amorphous As–Sb–S (20 at.% As, 13 at.% Sb and 67 at.% S); ML-HSE06 (remark: a learned potential made the glass); estimated bandgap without tail states 2.38 eV
amorphous V–Sb–Se (23 at.% V, 6 at.% Sb and 71 at.% Se); ML-HSE06 (remark: a learned potential made the glass); estimated bandgap without tail states 1.83 eV
amorphous tantalum silicon titanium oxide (Si/(Ta+Si+Ti) = 0.43, Ti/(Ta+Si+Ti) = 0.09); ML-r2SCAN (remark: a learned potential made the glass); estimated band gap including tail states 3.64 eV
amorphous silicon yttrium tantalum titanium oxide (Y/(Si+Y+Ta+Ti) = 0.29, Ta/(Si+Y+Ta+Ti) = 0.08, Ti/(Si+Y+Ta+Ti) = 0.07); ML-r2SCAN (remark: a learned potential made the glass); estimated band gap including tail states 3.56 eV